A fitted model's guesses for possibly hypothetical materials

ML-r²SCAN+rVV10 with HSE06 band edges run on R-3m Bi4Se3(0001) on Pmn21 Cu2CdSiS4(010) (remark: this method failed a lab check) finished: n-type barrier height = 0.96 eV
ML-r²SCAN+rVV10 with HSE06 band edges run on tetragonal CoPt (001) on rhombohedral Sb₂Te₂Se (0001), fit 2 (remark: this method failed a lab check) finished: n-type barrier height = -0.26 eV